Surrogate-model predictions

Crystal, System, Theory, Remark, Result
bixbyite Sc2O3, complex of Ga occupying one O site and Si on the O sublattice at nearest-neighbour separation, surrogate HSE06, -, charge-conserving binding energy for Ga_O(-2) + Si_O(-2) → Ga_O–Si_O(-4) 0.05 eV
m-HfO2, Mn on Hf's site next to S on O's site, estimated HSE06, shallow levels aren't counted, energy of the +7/+5 transition above the valence band top 0.55 eV